Rough figures, taken from calculations and perturbed at random

* 4H-SiC (space group P63mc), Ga substituting for Si paired with interstitial F at nearest-neighbour distance: approximate HSE06 0/-2 thermodynamic level (from VBM) 1.63 eV
* corundum (Al2O3), Ge on Al's site next to a vacancy of Al: approximate HSE06 (remark: Ge_Al–v_Al can rearrange into a lower defect) -1/-2 level relative to the VBM 1.96 eV